# Surrogate-model predictions for materials that may not exist (not simulated directly)

Task: estimate the ML-r²SCAN with HSE06's shift result for amorphous Si77Sr23 oxynitride with 26% N (remark: a learned potential made the glass; this method failed a lab check).
Answer: predicted Tauc gap 5.4 eV

Q: What does ML-r²SCAN with HSE06's shift give for amorphous 63.9SiO$_{2}$–21.8Al$_{2}$O$_{3}$–14.3P$_{2}$O$_{5}$ (mol%) (remark: a learned potential made the glass; this method failed a lab check)?
A: The predicted Tauc gap is 7.0 eV.

Task: estimate the ML-r²SCAN with HSE06's shift result for amorphous 52HfO$_{2}$–41SiO$_{2}$–7WO$_{3}$ (mol%) (remark: a learned potential made the glass; this method failed a lab check).
Answer: predicted Tauc gap 4.8 eV

Q: What does ML-r²SCAN with HSE06's shift give for amorphous As$_{17}$Nb$_{11}$Se$_{28}$Ti$_{44}$ (remark: a learned potential made the glass; this method failed a lab check)?
A: The predicted Tauc gap is 2.5 eV.

Q: What does ML-r²SCAN with HSE06's shift give for amorphous Hf64Co36 oxynitride with 45% N (remark: a learned potential made the glass; this method failed a lab check)?
A: The predicted Tauc gap is 3.1 eV.

Task: estimate the ML-r²SCAN with HSE06's shift result for amorphous 25.9P$_{2}$O$_{5}$–40.6CaO–14Y$_{2}$O$_{3}$–19.6SiO$_{2}$ (mol%) (remark: a learned potential made the glass; this method failed a lab check).
Answer: predicted Tauc gap 6.7 eV

Task: estimate the ML-r²SCAN with HSE06's shift result for amorphous 96La$_{2}$O$_{3}$–4Bi$_{2}$O$_{3}$ (mol%) (remark: a learned potential made the glass; this method failed a lab check).
Answer: predicted Tauc gap 4.2 eV

Task: estimate the ML-r²SCAN with HSE06's shift result for amorphous Si$_{0.84}$Ta$_{0.16}$O$_{1.618}$N$_{0.308}$ (remark: a learned potential made the glass; this method failed a lab check).
Answer: predicted Tauc gap 4.4 eV